ML estimates (not calculations)

Crystal  Symmetry  Case  Method  Result
orthorhombic ZnBeP₂ON₄  Cmc2₁  -  ML-r2SCAN  effective hole mass 1.51 m₀
orthorhombic La₂SeO₆  P2₁2₁2₁  -  ML-r2SCAN  effective hole mass 8.5 m₀
rhombohedral Li₂ZrWO₆  R3  -  ML-r2SCAN  effective hole mass 3.23 m₀
monoclinic ScZn₂FeF₁₀  C2/c  -  ML-r2SCAN+U  effective hole mass 6.3 m₀
tetragonal BaCeN₂  P4/nmm  -  ML-HSE06 with spin-orbit coupling where it matters, averaged at 300 K, over all directions  ⟨m_h*⟩ (HSE06) 0.79 m₀
rhombohedral Cu₃VTe₃S  R3m  -  ML-r2SCAN+rVV10  effective hole mass 0.45 m₀
triclinic ThCuMgS₃  P1̄  -  ML-r2SCAN  effective hole mass 1.37 m₀
Er3SeBr7  P3m1  -  ML-r2SCAN+rVV10  effective hole mass 2.07 m₀
monoclinic Ge₅H₁₄AsNO₄  P2₁  -  ML-r2SCAN+rVV10  effective hole mass 2.69 m₀
Fr6Nb6At3I7Br15  Pnma  -  ML-r2SCAN+rVV10  effective hole mass 7.8 m₀
orthorhombic VTcN₄H₄  Pbcm  -  ML-r2SCAN+rVV10  effective hole mass 1.50 m₀
monoclinic BaSr₃C₂N₄  C2/c  -  ML-r2SCAN  effective hole mass 1.91 m₀
triclinic Ca₆Bi₄Se₉S₃  P1̄  -  ML-r2SCAN+rVV10  effective hole mass 0.65 m₀
monoclinic RbSnPBr₂O₂  C2/m  -  ML-r2SCAN  effective hole mass 1.15 m₀
trigonal C₁₇H₁₆N₄  P3̄  -  ML-r2SCAN+rVV10  effective hole mass 7.9 m₀
monoclinic V₁₆Mo₁₆O₈₇Se  Cm  -  ML-r2SCAN+rVV10  effective hole mass 4.2 m₀
tetragonal BaCoClO₆  I4̄m2  -  ML-r2SCAN  effective hole mass 9.4 m₀
triclinic Mo₂Sb₂O₁₁  P1̄  -  ML-r2SCAN  effective hole mass 4.8 m₀
monoclinic K₂CaUS₄  P2/m  -  ML-r2SCAN+rVV10  effective hole mass 2.83 m₀
TlNbB2S6  C2/m  -  ML-r2SCAN  effective hole mass 1.08 m₀
orthorhombic Zn₄InAsTe₄  Imm2  carriers: holes  ML-HSE06 with spin-orbit coupling where it matters, averaged at 300 K, over all directions  ⟨m_h*⟩ (HSE06) 0.39 m₀
triclinic C₁₂H₁₇FN₂O₃  P1̄  -  ML-r2SCAN+rVV10  effective hole mass 12.3 m₀
CsCu2I3  Cmcm  -  ML-r2SCAN+rVV10  effective hole mass 2.90 m₀
orthorhombic K₂SnTe₃  Cmce  -  ML-r2SCAN+rVV10  effective hole mass 1.05 m₀